{"formula": "MgRu on amorphous HfO2", "xc": "ML-DFT-r2SCAN", "remark": "a learned potential made the glass", "unrelaxed work of separation [J/m²]": 2.2}
{"formula": "Rh3Nb on amorphous HfO2", "xc": "ML-DFT-r2SCAN", "remark": "a learned potential made the glass", "unrelaxed work of separation [J/m²]": 2.2}
{"formula": "a-SiO₂/Mo₃Tl interface", "xc": "ML-DFT-r2SCAN", "remark": "a learned potential made the glass", "unrelaxed work of separation [J/m²]": 0.3}
{"formula": "a-ZrO₂/largely disordered MgTl interface, with 2 interfacial O atoms per nm²", "xc": "ML-DFT-r2SCAN", "remark": "a learned potential made the glass", "unrelaxed work of separation [J/m²]": 2.9}
{"formula": "a-ZrO₂/Pt₃Lu interface", "xc": "ML-DFT-r2SCAN", "remark": "a learned potential made the glass", "unrelaxed work of separation [J/m²]": 2.4}
{"formula": "a-Al₂O₃/Nb₃Sb interface, with 2 interfacial O atoms per nm²", "xc": "ML-DFT-r2SCAN", "remark": "a learned potential made the glass", "unrelaxed work of separation [J/m²]": 1.7}
{"formula": "a-HfO₂/Pt₃Mo interface, with 7 interfacial O atoms per nm²", "xc": "ML-DFT-r2SCAN", "remark": "a learned potential made the glass", "unrelaxed work of separation [J/m²]": 2.8}
{"formula": "a-HfO₂/Rh₃W interface", "xc": "ML-DFT-r2SCAN", "remark": "a learned potential made the glass", "unrelaxed work of separation [J/m²]": 1.8}
{"formula": "Ru3Be on amorphous SiO2", "xc": "ML-DFT-r2SCAN", "remark": "a learned potential made the glass", "unrelaxed work of separation [J/m²]": 1.2}
{"formula": "a-ZrO₂/crystalline TaH interface, with 7 interfacial O atoms per nm²", "xc": "ML-DFT-r2SCAN", "remark": "a learned potential made the glass", "unrelaxed work of separation [J/m²]": 3.4}
{"formula": "a-Al₂O₃/Ti₃Au interface", "xc": "ML-DFT-r2SCAN", "remark": "a learned potential made the glass", "unrelaxed work of separation [J/m²]": 2.9}
{"formula": "a-HfO₂/BeSc interface", "xc": "ML-DFT-r2SCAN", "remark": "a learned potential made the glass", "unrelaxed work of separation [J/m²]": 3.9}
{"formula": "a-ZrO₂/largely disordered W₃Sc interface", "xc": "ML-DFT-r2SCAN", "remark": "a learned potential made the glass", "unrelaxed work of separation [J/m²]": 4.4}
{"formula": "ZnRu on amorphous SiO2", "xc": "ML-DFT-r2SCAN", "remark": "a learned potential made the glass", "unrelaxed work of separation [J/m²]": 0.3}
{"formula": "a-HfO₂/Tl₃Hf interface, with 2 interfacial O atoms per nm²", "xc": "ML-DFT-r2SCAN", "remark": "a learned potential made the glass", "unrelaxed work of separation [J/m²]": 2.3}
{"formula": "a-Al₂O₃/YSi₃ interface", "xc": "ML-DFT-r2SCAN", "remark": "a learned potential made the glass", "unrelaxed work of separation [J/m²]": 1.6}
{"formula": "largely disordered LaSr on amorphous Al2O3 with 2 O/nm² between them", "xc": "ML-DFT-r2SCAN", "remark": "a learned potential made the glass", "unrelaxed work of separation [J/m²]": 3.4}
{"formula": "a-ZrO₂/TiPd interface", "xc": "ML-DFT-r2SCAN", "remark": "a learned potential made the glass", "unrelaxed work of separation [J/m²]": 3.3}
{"formula": "a-Al₂O₃/BaZr interface", "xc": "ML-DFT-r2SCAN", "remark": "a learned potential made the glass", "unrelaxed work of separation [J/m²]": 2.3}
{"formula": "FeNi on amorphous HfO2", "xc": "ML-DFT-r2SCAN", "remark": "a learned potential made the glass", "unrelaxed work of separation [J/m²]": 2.0}
{"formula": "a-ZrO₂/La₃Hf interface", "xc": "ML-DFT-r2SCAN", "remark": "a learned potential made the glass", "unrelaxed work of separation [J/m²]": 3.8}
{"formula": "a-HfSiO₄/Ga₃W interface", "xc": "ML-DFT-r2SCAN", "remark": "a learned potential made the glass", "unrelaxed work of separation [J/m²]": 0.4}
{"formula": "a-Al₂O₃/largely disordered Tl₃Ti interface, with 2 interfacial O atoms per nm²", "xc": "ML-DFT-r2SCAN", "remark": "a learned potential made the glass", "unrelaxed work of separation [J/m²]": 1.6}
{"formula": "a-Al₂O₃/Mo₃Ni interface", "xc": "ML-DFT-r2SCAN", "remark": "a learned potential made the glass", "unrelaxed work of separation [J/m²]": 2.1}
{"formula": "a-HfO₂/crystalline W₃MoN₄ interface", "xc": "ML-DFT-r2SCAN", "remark": "a learned potential made the glass", "unrelaxed work of separation [J/m²]": 1.7}
{"formula": "a-HfO₂/La₃Ru interface", "xc": "ML-DFT-r2SCAN", "remark": "a learned potential made the glass", "unrelaxed work of separation [J/m²]": 2.9}
{"formula": "CdIn on amorphous HfO2", "xc": "ML-DFT-r2SCAN", "remark": "a learned potential made the glass", "unrelaxed work of separation [J/m²]": 0.5}
{"formula": "a-Al₂O₃/crystalline V₃NbC₄ interface", "xc": "ML-DFT-r2SCAN", "remark": "a learned potential made the glass", "unrelaxed work of separation [J/m²]": 0.9}
{"formula": "crystalline Ni3Ti on amorphous ZrO2", "xc": "ML-DFT-r2SCAN", "remark": "a learned potential made the glass", "unrelaxed work of separation [J/m²]": 3.5}
{"formula": "a-HfO₂/crystalline IrPt interface, with 7 interfacial O atoms per nm²", "xc": "ML-DFT-r2SCAN", "remark": "a learned potential made the glass", "unrelaxed work of separation [J/m²]": 1.8}
{"formula": "a-HfSiO₄/crystalline CdNb interface", "xc": "ML-DFT-r2SCAN", "remark": "a learned potential made the glass", "unrelaxed work of separation [J/m²]": 1.2}
{"formula": "a-Al₂O₃/OsSi interface", "xc": "ML-DFT-r2SCAN", "remark": "a learned potential made the glass", "unrelaxed work of separation [J/m²]": 1.4}